Estimates, from a fitted model

For each compound: ML-estimated thermal conductivity [W/(m K)]; ML-estimated Debye temperature [K]; ML-estimated Young's modulus [GPa]; ML-estimated linear coefficient of thermal expansion [ppm/K]
MnNb3: 27.2 350 171 8.0
GaC5O5: 4.54 280 23.6 17.4
Li5AlS4: 4.19 460 63 20.6
Tm2C18S3O21: 3.09 270 24.7 13.6
nitrogen(III) fluoride (NF$_3$) [#176]: 2.09 140 7.1 40.3
PdBiOF2 [Cmcm]: 1.85 240 85 15.2
FeF: 7.3 380 87 14.7
K$_3$CuSe$_2$: 1.39 180 21.7 28.9
Ag$_{0.95}$Cu$_{0.05}$I: 0.257 100 17.0 18.9
MnAl2 [Fddd]: 18.2 530 178 15.3
Ag3HSe2 [C2/m]: 0.394 150 30.3 22.2
In$_5$Sb$_7$Al$_2$: 5.2 230 61 5.7
Mg$_2$SnSe$_4$: 1.33 240 58 12.2
NdBi$_4$PbBrO$_8$: 0.93 240 81 13.8
BaNa$_3$SnAsSe$_6$: 0.457 190 34.4 22.0
Ti$_2$SbTe$_2$: 4.72 210 67 14.5
Sc$_2$Sn$_2$AsS$_7$: 1.21 260 55 11.3
Li2Pd3S2: 8.6 250 71 16.5
Rb$_3$Bi$_2$I$_6$Cl$_3$ [#164]: 0.245 120 17.4 33.6
VSeO: 2.78 260 58 14.0
Sr5V4MoO18: 1.96 380 84 9.5
Ba$_3$GaSb$_3$ [#14]: 0.88 180 45.4 15.6
Nd$_3$Ti$_2$Al$_3$S$_{13}$: 0.88 340 88 13.5
Zr$_{1.12}$Ir$_{0.9604}$Br$_{0.0196}$Sb$_{0.9}$: 7.6 290 180 7.3